1. AlAs<sub>1−x</sub>Sb<sub>x</sub> (x = 0.9375)–In<sub>0.0625</sub>Al<sub>0.25</sub>Ga<sub>0.6875</sub>As<sub>0.4375</sub>Sb<sub>0.5625</sub> heterointerface, pseudomorphic on GaAs(001): ML-HSE06 + SOC (remark: this method failed a lab check) band offset CBM(In<sub>0.0625</sub>Al<sub>0.25</sub>Ga<sub>0.6875</sub>As<sub>0.4375</sub>Sb<sub>0.5625</sub>) − CBM(AlAs<sub>0.0625</sub>Sb<sub>0.9375</sub>) 0.3 eV
2. Cs<sub>2</sub>SnI<sub>3</sub>Cl (Immm, orthorhombic): ML-r²SCAN+rVV10 estimated E<sub>gap</sub> 1.1 eV
3. La<sub>3</sub>BiTe<sub>3</sub>(0001) surface (R-3, rhombohedral): ML-r2SCAN energy of sulfur adsorption with the regularized-restored SCAN (r²SCAN) functional -1.0 eV
4. Li<sub>2</sub>HgGeSe<sub>4</sub> (P-42m, tetragonal): ML-HSE06 electronic contribution to the dielectric constant 6.0
5. ordered Si<sub>12</sub>Ge<sub>4</sub>H<sub>10</sub>OS<sub>8</sub>(0 0 1) surface (P-1, triclinic): ML-r²SCAN+rVV10 surface energy σ 0.1 J m-2
6. Sr<sub>3</sub>Sn<sub>2</sub>Ge<sub>5</sub>S<sub>10</sub>(0 1 0) surface (P2<sub>1</sub>/c, monoclinic): an ML model of the study of adsorption in HSE06 (starting from r²SCAN's structures) ΔE_S* (HSE06) 0.2 eV
7. KBr(110) with a Pd(111) overlayer: ML-r²SCAN+rVV10 with HSE06 band edges barrier height Φ<sub>Bn</sub> 2.5 eV
8. C4H4AgN3O2 (Pnn2): ML-r²SCAN+rVV10 estimated E<sub>gap</sub> 2.8 eV
9. BaTiSiO<sub>5</sub> (Cmce, orthorhombic): ML-r2SCAN electron band mass 2.0 m_e
10. GaAs<sub>1−x</sub>P<sub>x</sub> (x = 0.625)–In<sub>x</sub>Al<sub>1−x</sub>P (x = 0.0625) heterointerface, pseudomorphic on GaAs(001): ML-HSE06 + SOC (remark: this method failed a lab check) band offset VBM(GaAs<sub>0.375</sub>P<sub>0.625</sub>) − VBM(In<sub>0.0625</sub>Al<sub>0.9375</sub>P) 0.7 eV
11. Si<sub>3</sub>As<sub>3</sub>IrAuSe<sub>7</sub> (P2/m, monoclinic): ML-r²SCAN+rVV10 mean κ<sub>lat</sub> at 300 K with no phonon–isotope scattering (r2SCAN phonon BTE) 3.1 W/mK
12. AlGa<sub>2</sub>Sb<sub>2</sub>P (P6<sub>3</sub>mc, hexagonal): ML-r²SCAN and r²SCAN+rVV10 electronic contribution to the dielectric constant 11
13. amorphous Hf81B9La10 oxide: ML-r²SCAN+rVV10 (remark: a learned potential made the glass) E-modulus 133 GPa
14. C<sub>8</sub>H<sub>4</sub>N<sub>2</sub>S<sub>2</sub> (P2<sub>1</sub>/c, monoclinic), S–C antisite pair, charge: 0: ML-r2SCAN close anti-site pair energy 1.4 eV
15. Ni<sub>15</sub>CdSi<sub>8</sub>O<sub>32</sub> (C2/m, monoclinic): ML-r²SCAN+U K<sub>0</sub> 206 GPa
16. Bi(01-12)/single-layer ZrS<sub>2</sub> junction: ML-r²SCAN+rVV10 with HSE06 band edges (remark: this method failed a lab check) barrier height Φ<sub>Bn</sub> 0.3 eV